Estimated by a model fitted to DFT

3C-SiC in F-43m, Au on C's site next to Ge on C's site; surrogate HSE06; binding energy of the complex formed via Au_C(-1) + Ge_C(0) → Au_C–Ge_C(-1) 0.25 eV
θ-Al2O3, substitutional Cl on the O site and As occupying one Al site on neighbouring sites; ML-estimated HSE06; binding energy (positive if they attract) (As_Al(-2) + Cl_O(+1) → As_Al–Cl_O(-1)) 2.29 eV